ML-DFT (r2SCAN) gives Hf2ZrB6 (P6/mmm, #191) a Debye temperature of 778 K.